Crystal, Symmetry, Method, Modulus of elasticity in shear [GPa]
AgPt2BiO6, Cmmm, ML-r²SCAN+U, 57